Estimated by a model fitted to DFT

1. platinum silicide (100) covered by silver subfluoride (10-10): surrogate r2SCAN+rVV10 work per unit area to separate the interface into two free surfaces 2.8 J/m2
2. TaMoN(001) covered by scandium trialuminide (110): surrogate r2SCAN+rVV10 work per unit area to separate the interface into two free surfaces 1.74 J/m2
3. gallium arsenide (100) covered by rubidium auride oxide (100): surrogate r2SCAN+rVV10 work per unit area to separate the interface into two free surfaces 1.36 J/m2
4. niobium(110) covered by platinum(110): surrogate r2SCAN+rVV10 work per unit area to separate the interface into two free surfaces 5.52 J/m2
5. tetragonal yttrium disilicide (103) covered by MnIr(110): surrogate r2SCAN+rVV10 work per unit area to separate the interface into two free surfaces 4.03 J/m2
6. LaRh2(111) covered by calcium(111): surrogate r2SCAN+rVV10 work per unit area to separate the interface into two free surfaces 1.79 J/m2
7. I-42d CuGaSe2(110) on Fd-3m Ge(100): surrogate r2SCAN+rVV10 work per unit area to separate the interface into two free surfaces 0.77 J/m2
8. C2/m BiSe2(10-1) on P63/m PrBr3(10-10): surrogate r2SCAN+rVV10 work per unit area to separate the interface into two free surfaces 0.29 J/m2
9. Si3Ge(110) [diamond structure (100)] covered by copper niobium sulfide (100): surrogate r2SCAN+rVV10 work per unit area to separate the interface into two free surfaces 1.25 J/m2
10. YMg(110) covered by chromium tetraboride (100): surrogate r2SCAN+rVV10 work per unit area to separate the interface into two free surfaces 4.13 J/m2
11. Im-3m Mo(110) on R-3m SrCN2(11-20): surrogate r2SCAN+rVV10 (remark: this method failed a lab check: work of separation) work per unit area to separate the interface into two free surfaces 1.12 J/m2
12. yttrium tantalate (001) covered by rubidium trisulfide (010): surrogate r2SCAN+rVV10 work per unit area to separate the interface into two free surfaces 0.66 J/m2
13. Fm-3m TiN(100) on P-3m1 CaMg2Sb2(10-11): surrogate r2SCAN+rVV10 (remark: this method failed a lab check: work of separation) work per unit area to separate the interface into two free surfaces 0.69 J/m2
14. KPrO2(0001) covered by RbTbS2(10-14): surrogate r2SCAN+rVV10 work per unit area to separate the interface into two free surfaces 0.45 J/m2
15. barium metaplumbate (001) covered by vanadium nitride (100): surrogate r2SCAN+rVV10 (remark: this method failed a lab check: work of separation) work per unit area to separate the interface into two free surfaces 3.31 J/m2
16. platinum(II) sulfide (101) covered by cubic carbon(100): surrogate r2SCAN+rVV10 work per unit area to separate the interface into two free surfaces 2.66 J/m2